Within ML-r²SCAN, RuO2 on InP(001) is found to have an interface energy of -2.06 J/m².
a ZrVSi/CdS(0001) stack was studied in ML-r²SCAN, where its interface energy equals -0.86 J/m².